Estimates for ideal, clean interfaces

formula, method, remark, work of separation [J/m²]
I-42d CuAlSe2(101) with a P4_2/mnm CrO2(110) overlayer, surrogate r2SCAN+rVV10, this method failed a lab check: work of separation, 1.52
F-43m InSb(110) with a P-4m2 AlInAs2(100) [zincblende (110)] overlayer, surrogate r2SCAN+rVV10, -, 0.63
P6_3/mmc Ta2AlC(0001) with a Fm-3m ThN(111) overlayer, surrogate r2SCAN+rVV10, -, 3.98
P2_13 FeSi(110) with a Fm-3m LaTe(100) overlayer, surrogate r2SCAN+rVV10, this method failed a lab check: work of separation, 1.97